These calculated values have been blurred a little, so none is exact

zinc-blende indium monophosphide, Pd diffusing interstitially, net charge 0 / approximate HSE / migration barrier (in all three dimensions) 0.93 eV